Properties predicted by machine learning (not calculations)

Task: estimate the ML-r2SCAN+rVV10 result for non-crystalline Ta$_2$O$_5$–HfO$_2$ (68.1 mol% Ta$_2$O$_5$, 31.9 mol% HfO$_2$) (remark: a learned potential made the glass).
Answer: Young's modulus E 99 GPa

Q: What does ML-r2SCAN+rVV10 give for non-crystalline SiO$_2$–B$_2$O$_3$–BaO (72.9 mol% SiO$_2$, 17.6 mol% B$_2$O$_3$, 9.4 mol% BaO) (remark: a learned potential made the glass)?
A: The Young's modulus E is 46.5 GPa.